Estimates, from a fitted model

For each compound: ML-estimated band gap [eV]; ML-estimated melting temperature [K]; ML-estimated enthalpy of formation ΔH_f [eV/at.]; ML-estimated mean atomic volume [Å³]; ML-estimated thermal conductivity [W/m·K]
ScH4S2ClO8: 6.0 670 -1.7 12.58 2.20
Y1.9Er0.1S3: 2.7 1900 -2.4 23.3 2.12
F6HfHg3Se2: 3.2 950 -2.0 18.73 0.73
Tl0.9Na0.1TmS2: 2.1 1600 -1.7 25.0 1.03
SbS3Hg3I3: 2.2 690 -0.30 30.6 0.399
SnBr2O6: 4.4 600 -0.43 16.00 2.69
Ga2GePb0.92Sr0.08O6: 3.8 1300 -1.9 12.96 2.02
GdSb2ZnBiO9: 3.3 1500 -2.1 12.73 1.84
Lu2S3O12: 7.5 1200 -2.4 14.92 3.60
EuDy2Ta2B3O14: 3.5 1900 -3.3 11.47 3.00
Ba1.667Sr0.145H2.618Br: 3.1 1100 -1.2 21.8 1.61
LiInSe1.94S0.06: 2.7 1200 -1.0 25.6 3.26
ScAlZnS4: 2.7 1500 -1.6 19.82 2.38
CsAg4.9Cu0.1Te3: 0.66 1000 -0.35 27.7 0.174
Ca2CoGe2O7: 3.4 1600 -2.4 13.48 2.35
Sr3P2Se4O16: 5.0 1200 -2.1 14.46 1.48